RbCr4CuBr6Cl9 (space group Pna21) by ML-r2SCAN+U+rVV10 (remark: without LO-TO splitting) → highest Γ-point phonon frequency 363 cm^-1
Ga2Pd2Hf (space group Pmmn, No. 59) by ML-r2SCAN (remark: without LO-TO splitting) → highest Γ-point phonon frequency 225 cm^-1